Formula, Symmetry, Theory, Result
La₂ZnTl, "R3̄m, no. 166", ML-r2SCAN+rVV10, imaginary part of the dielectric function at 633 nm 22.1
potassium ditungstate, "Cmce, no. 64", ML-r2SCAN+rVV10, volume per atom 15.5 Å³/atom
BaSc₆AlAu₃Se₅S₄, "P1̄, no. 2", ML-DFT-r2SCAN, imaginary part of the interband dielectric function at 2 eV 5.39
Ca6OSe5, C2/m, ML-r2SCAN and r2SCAN+rVV10, ionic part of the relative permittivity 7.5
YPuO4H, P21/c, ML-DFT-HSE06, electronic polarizability αe 10.2 Å³ per formula unit
Tl2ZrF2Br4, C2/m, ML-r2SCAN+rVV10, VB1–VB2 splitting 0.198 eV
CaNiBiGe₂, "I4̄m2, no. 119", ML-DFT-r2SCAN, λ_dip (reflectance) 516 nm
cadmium(II) bromide, "Pnn2, no. 34", ML-r2SCAN+rVV10, equivalent Debye temperature for the first phonon frequency moment 193 K